{"compound": "TaHfO₄", "space_group": "I4₁/amd", "method": "ML-r²SCAN and HSE06", "static dielectric constant": 26.9}